Rough figures, taken from calculations and perturbed at random

* polar orthorhombic HfO2, 1NN complex of Mg at a site normally held by Hf with C substituting for O: approximate HSE06 E(+2/+1) − E_VBM 3.32 eV
* beta-Ga2O3, first-neighbour pair formed by the H_i defect and substitutional In on the Ga site: approximate HSE06 Fermi-level-dependent binding energy at mid-gap -0.15 eV
* zinc-blende GaAs, Ga substituting for As as a nearest neighbour of the O-on-As substitution: approximate HSE06 (remark: the host may rearrange around O_As(-1)) binding energy evaluated at the conduction band's bottom 0.32 eV
* theta-Al2O3, Ga on Al's site next to a vacancy of Al: approximate HSE06 (remark: Ga_Al–v_Al(-3) may not be converged) distance of the -2/-3 level below the conduction band 4.29 eV